We used a machine-learned model to estimate what the named method would give for every value below; these are not calculations or measurements. Some random noise has been added.

For a pair of adjacent defects in 1L-MoS2 comprising an added scandium atom on top of the layer and a single sulfur adatom, the estimated hybrid DFT (HSE06) binding energy (separated minus paired, all defects neutral) is 3.4 eV.
The table lists the estimated hybrid DFT (HSE06) pair binding energy (energy released on pairing) for neutral defects for a defect pair of nitrogen-site bismuth and silicon-site magnesium (Bi_N–Mg_Si) in beta-trisilicon tetranitride as 4.2 eV.
The binding energy (separated minus paired, all defects neutral) that estimated hybrid DFT (HSE06) assigns to a defect pair in 1L-WSe2 with the phosphorus-on-Se substitution next to substitutional phosphorus on the W site is 0.9 eV.
For a system consisting of a vacancy on the silicon sublattice neighboring interstitial platinum in 4H-silicon carbide, the estimated hybrid DFT (HSE06) binding energy (positive if they attract) (between neutral defects) is 9.6 eV.
Based on estimated hybrid DFT (HSE06), the binding energy (positive if they attract) (between neutral defects) for Ag on Si's site next to interstitial Nb in Si2N2O (Cmc21) is estimated at 9.0 eV.
Q: What is the estimated hybrid DFT (HSE06) binding energy (positive if they attract) (between neutral defects) for Fe replacing Ga next to Co replacing Ga in zinc-blende GaAs (F-43m)? A: 0.2 eV.
If you need the Eb (neutral pair from neutral constituents, isolated defects minus complex) for Ge on Ti's site next to interstitial C in anatase TiO2 (I41/amd), estimated hybrid DFT (HSE06) gives 0.7 eV.
Estimated hybrid DFT (HSE06) pair binding energy (neutral defects, > 0 is attractive) for a La–Zr defect pair (La_B–Zrᵢ) in BN (No. 216): -0.1 eV.
The estimated hybrid DFT (HSE06) data give the E_bind (> 0 is attractive) for neutral defects for an arsenic dopant on a carbon site adjacent to the palladium interstitial in zinc blende SiC as 1.0 eV.
The estimated hybrid DFT (HSE06) functional places the pair binding energy (neutral defects, positive if bound) for N on C's site next to Ti on C's site in C (Fd-3m) at 2.6 eV.
The short answer is that the estimated hybrid DFT (HSE06) neutral-pair binding energy (positive when the pair is more stable than its separate neutral parts) for 1L-WS2 with selenium at a site normally held by S sitting right next to bismuth on the S sublattice is 0.30 eV.
System: molybdenum on the boron site adjacent to copper on the boron site in h-BN (P6_3/mmc); functional: estimated hybrid DFT (HSE06); E_bind (neutral pair from neutral constituents, > 0 is attractive): 1.9 eV.
The estimated hybrid DFT (HSE06) value of the E_b for neutral defects (positive if bound) for a pair made of an interstitial aluminum atom and a platinum dopant on an indium site in ZB indium phosphide is 1.8 eV.
